Estimated by a model fitted to DFT

formula & functional & remark & work of separation [J/m2] \\
\hline
IrO$_{2}$(110)/CuAu(101) interface & ML-estimated r2SCAN+rVV10 & this method has passed no lab check, and failed one on pairs that react & 1.93 \\
I4/mmm K2UO4(001) on Pnma CuSbS2(001) & ML-estimated r2SCAN+rVV10 & - & 0.34 \\
P6$_{3}$/mmc Zr(0001) on a Pm$\bar{3}$m NdCd(111) substrate & ML-estimated r2SCAN+rVV10 & - & 2.72 \\
Fm$\bar{3}$m Co(100) on an I4/mmm Ca$_{4}$As$_{2}$O(001) substrate & ML-estimated r2SCAN+rVV10 & this method failed a lab check: work of separation & 1.39 \\
Pbcn AlTaO$_{4}$(001) on a C2/c VS$_{4}$(010) substrate & ML-estimated r2SCAN+rVV10 & - & 0.32 \\
Pm$\bar{3}$n W(110) on a P4/nmm LiOH(001) substrate & ML-estimated r2SCAN+rVV10 & this method failed a lab check: work of separation & 0.71 \\
P4/mbm Hf$_{3}$Si$_{2}$(100) on a Fm$\bar{3}$m NdSb(100) substrate & ML-estimated r2SCAN+rVV10 & - & 1.89 \\
W(110) on PbO(001) (litharge structure) & ML-estimated r2SCAN+rVV10 & this method failed a lab check: a work of adhesion's change between two substrates & 0.89 \\
Cmcm CrB(111) on P-3m1 La2O2Se(0001) & ML-estimated r2SCAN+rVV10 & this method failed a lab check: work of separation & 1.21 \\
P3$_{1}$21 BaZnO$_{2}$(01$\bar{1}$2) on a Fm$\bar{3}$m CaSe(100) substrate & ML-estimated r2SCAN+rVV10 & - & 1.24 \\
P$\bar{6}$m2 LiPd(10$\bar{1}$1) on a Pnma Co$_{2}$Si(001) substrate & ML-estimated r2SCAN+rVV10 & - & 3.09 \\
Fm$\bar{3}$m Ni(110) on a P2$_{1}$/c MoO$_{2}$(10$\bar{1}$) substrate & ML-estimated r2SCAN+rVV10 & - & 1.89 \\